{"formula": "Ge2As2Se6", "sg": "Pc", "xc": "ML-r2SCAN+rVV10", "average electron effective mass [m_e]": 0.66}
{"formula": "orthorhombic Ag2Cr2O7", "sg": "Pba2", "case": "H_i defect", "xc": "ML-r2SCAN+rVV10 with HSE06 band edges", "remark": "further charges may be stable", "charge-state transition level (0/-) referenced to the VBM [eV]": 2.44}